Surrogate-model predictions for real and hypothetical materials (not first-principles results).

1. Zr3VSe8 (C2/m, no. 12): ML-r2SCAN+rVV10 bulk modulus (K) 26 GPa